Approximate values: calculated results with some random noise added.

For a nearest-neighbor La_Hf–Y_Hf pair in monoclinic HfZrO4 (Pc, no. 7, ordered alloy), approximate HSE06 gives the metastable E_CBM - E(-/0) as about 3.33 eV.
If you need the metastable E_CBM - E(-/0) for a nearest-neighbor V_Si–H_i pair in sinoite (Si2N2O) (remark: the host may rearrange around v_Si–H_i(0); the host may rearrange around v_Si–H_i(-1); v_Si–H_i(0) may not be converged), approximate HSE06 gives about 4.62 eV.
This section concerns a nearest-neighbor F_O–N_O pair in zircon-type ZrSiO4, whose metastable E_CBM - E(3+/4+) in approximate HSE06 is 5.93 eV.
[approximate HSE06] The metastable E_CBM - E(5+/6+) for a nearest-neighbor Ca_Hf–S_O pair in m-HfO2 (remark: the host may rearrange around Ca_Hf–S_O(+6); Ca_Hf–S_O(+6) may not be converged) is 4.92 eV.
Here the metastable E_CBM - E(4-/3-) for Si vacancy in HfSiO4 (I41/amd) (remark: v_Si(-4) may not be converged; v_Si can rearrange into a lower defect) is given by approximate HSE06 as about 3.80 eV.
With exchange and correlation described by approximate HSE06, the metastable E_CBM - E(-/0) for a nearest-neighbor F_O–Sn_Hf pair in m-HfO2 is about 1.9 eV.
This section concerns a nearest-neighbor S_O–V_O pair in α-quartz SiO2 (P3_221, no. 154) (remark: S_O–v_O(+2) has rearranged away from the named sites; S_O–v_O(+2) may not be converged), whose metastable E_CBM - E(+/2+) in approximate HSE06 is about 3.8 eV.
For reference, the approximate HSE06 metastable E_CBM - E(2-/-) for a nearest-neighbor Al_Zr–La_Zr pair in monoclinic ZrO2 (P2_1/c, no. 14) is 3.1 eV.
Our approximate HSE06 estimate of the metastable E_CBM - E(6+/7+) for C on O's site next to Ta on Hf's site in HfO2 (Pca21) (remark: C_O–Ta_Hf(+7) may not be converged) is 3.87 eV.
